Estimates for ideal, clean interfaces

{"compound": "α-Ga (001)/bcc potassium (110) interface", "method": "surrogate r2SCAN+rVV10", "work of separation [J m-2]": 1.1}
{"compound": "cubic lanthanum monoselenide (100)/rock-salt protactinium nitride (100) interface", "method": "surrogate r2SCAN+rVV10", "work of separation [J m-2]": 1.3}
{"compound": "tetragonal ditantalum silicide (112)/orthorhombic BiTi8O7 (010) interface", "method": "surrogate r2SCAN+rVV10", "work of separation [J m-2]": 2.8}
{"compound": "P4/mbm Nb3Si2(110) on Cmcm Zr3AlN(001)", "method": "surrogate r2SCAN+rVV10", "work of separation [J m-2]": 3.7}
{"compound": "P63/mmc Lu(0001) on P63/mmc VP(10-10)", "method": "surrogate r2SCAN+rVV10", "work of separation [J m-2]": 3.2}
{"compound": "fcc rhodium (111)/orthorhombic Pt3Ge2 (100) interface", "method": "surrogate r2SCAN+rVV10", "work of separation [J m-2]": 3.5}
{"compound": "P-43m Cu3VSe4(110) on Pnma NdGaO3(001)", "method": "surrogate r2SCAN+rVV10", "work of separation [J m-2]": 1}
{"compound": "CrB-type tantalum monoboride (010)/trigonal platinum disulfide (0001) interface", "method": "surrogate r2SCAN+rVV10", "remark": "this method failed a lab check: work of separation", "work of separation [J m-2]": 3}
{"compound": "cubic LuRh2 (111)/hexagonal technetium (10-11) interface", "method": "surrogate r2SCAN+rVV10", "work of separation [J m-2]": 4.9}
{"compound": "rhombohedral iridium trifluoride (01-12)/monoclinic tantalum oxynitride (100) interface", "method": "surrogate r2SCAN+rVV10", "work of separation [J m-2]": 2.2}
{"compound": "orthorhombic copper germanide (100)/hexagonal lead iodide (0001) interface", "method": "surrogate r2SCAN+rVV10", "remark": "this method failed a lab check: work of separation", "work of separation [J m-2]": 0.3}
{"compound": "tetragonal yttrium tetraboride (100)/hexagonal nickel antimonide (10-10) interface", "method": "surrogate r2SCAN+rVV10", "work of separation [J m-2]": 1.9}
{"compound": "P-3m1 Ta2C(0001) on Cmcm Pd3S(001)", "method": "surrogate r2SCAN+rVV10", "work of separation [J m-2]": 4.2}
{"compound": "trigonal Co2AlSi2 (01-11)/fcc gold (100) interface", "method": "surrogate r2SCAN+rVV10", "work of separation [J m-2]": 2.6}
{"compound": "Fm-3m TiN(100) on R-3m Ca2AsI(10-14)", "method": "surrogate r2SCAN+rVV10", "remark": "this method failed a lab check: work of separation", "work of separation [J m-2]": 0.7}
{"compound": "Pm-3m PdCu3(100) on I4/m Ti5Te4(110)", "method": "surrogate r2SCAN+rVV10", "work of separation [J m-2]": 1.8}
{"compound": "Fm-3m Ni(100) on Fd-3m Ge(100)", "method": "surrogate r2SCAN+rVV10", "remark": "this method failed a lab check: work of separation", "work of separation [J m-2]": 3}
{"compound": "δ-Ni2Si (001)/rhombohedral indium borate (10-14) interface", "method": "surrogate r2SCAN+rVV10", "remark": "this method failed a lab check: work of separation", "work of separation [J m-2]": 1.6}
{"compound": "cubic YMg (100)/tetragonal Pd4Se (110) interface", "method": "surrogate r2SCAN+rVV10", "work of separation [J m-2]": 4.7}
{"compound": "cubic HfW2 (111)/rhombohedral thallium bismuth telluride (0001) interface", "method": "surrogate r2SCAN+rVV10", "remark": "this method failed a lab check: work of separation", "work of separation [J m-2]": 2.2}
{"compound": "B2 TiTc (111)/tetragonal hafnium dihydride (101) interface", "method": "surrogate r2SCAN+rVV10", "work of separation [J m-2]": 3.3}
{"compound": "cubic TiRu (110)/cubic hafnium oxide (110) interface", "method": "surrogate r2SCAN+rVV10", "remark": "this method failed a lab check: work of separation", "work of separation [J m-2]": 2.4}
{"compound": "lithium oxide (110)–osmium (0001) interface", "method": "surrogate r2SCAN+rVV10", "remark": "this method failed a lab check: a work of adhesion's change between two substrates", "work of separation [J m-2]": 1.4}
{"compound": "cubic strontium zirconate (100)/cubic platinum diphosphide (100) interface", "method": "surrogate r2SCAN+rVV10", "work of separation [J m-2]": 1.5}